ML-r²SCAN+rVV10 with HSE06 band edges gives Pm-3m Pd3Sn(100) on a Fm-3m RbBr(110) substrate (remark: this method failed a lab check) an n-type SBH of 2.12 eV.
ML-DFT-r2SCAN predicts that SrAuPdAs2 (space group Pm-3n) has a plasma frequency of 4.17 eV.
ML-r²SCAN+rVV10 predicts that a-Ge29.7Ba12.7O28.2N29.3 (remark: a learned potential made the glass) has a tensile modulus of 68 GPa.
ML-r²SCAN+rVV10 predicts that Fm-3m Pt(110) on top of Cmcm BaCu4S3(011) (remark: this method failed a lab check) has a W_sep of 2.36 J/m^2.